PbZrB2O6 in R-3c by ML-r2SCAN meta-GGA -> G 47.0 GPa
Zn4TeS3 in R3m by ML-r2SCAN+rVV10 -> orientation-averaged linear expansion coefficient α(300 K) 7.9 ×10⁻⁶ K⁻¹
FrFeCr2O8 in P-3 by ML-r2SCAN+U -> G 18.7 GPa
Cu27V2Mn4Ta2 in P-4, paired V-on-Ta and Ta-on-V antisites, charge: 0 by ML-r2SCAN meta-GGA -> swap energy ΔE_swap for two nearby atoms -0.29 eV
melt-quenched amorphous Si0.62Se0.38 by an ML model of a learned potential -> dens. 3.30 g/cm^3
Cr in Im-3m, dilute Se solute by ML-r2SCAN meta-GGA -> dissolution energy from the elemental solute 1.61 eV
AlTa deposited on amorphous HfO2 by ML-r2SCAN meta-GGA (remark: a learned potential made the glass) -> work of separation W_sep without relaxation 2.23 J/m^2
BiOCl in I-4 by ML-r2SCAN+rVV10 -> direction-averaged phonon thermal conductivity of the isotopically pure crystal at 300 K from the Boltzmann transport equation with r2SCAN 2.12 W/m-K
β-(Al0.625Ga0.375)2O3/β-InGaO3 heterojunction, strained to β-Al0.25In0.25Ga1.5O3 (010) by an ML model of a dielectric-dependent hybrid with spin–orbit coupling (remark: this method failed a lab check) -> valence band step from β-InGaO3 to β-Al1.25Ga0.75O3 -0.25 eV
V2PtBaO8 in C2/m by ML-r2SCAN+rVV10 -> G 30.0 GPa
AlLiSi2As4 in Pc, temperature: 300 K by ML-r2SCAN meta-GGA -> lattice thermal conductivity without isotope scattering 22.2 W/m-K
W3BiLaO12 in Pbcn, W on the La site by ML-r2SCAN with HSE06 band edges (remark: further charges may be stable) -> ε(+/0) − E_v 3.30 eV
HoCo2B2C in I4/mmm, (101) surface by ML-r2SCAN meta-GGA -> WF 2.86 eV
GaFeCuGeO6 in Cm, migration of the Cu vacancy, ion charge: 2, path: the easiest by ML-r2SCAN+U on a learned potential's paths -> barrier height for migration 1.34 eV
SrLi2GeSe4 in Cmm2 by ML-r2SCAN meta-GGA -> electron band mass 0.47 m₀
amorphous W84Zn16 by ML-r2SCAN meta-GGA (remark: a learned potential made the glass) -> dens. 16.65 g/cm^3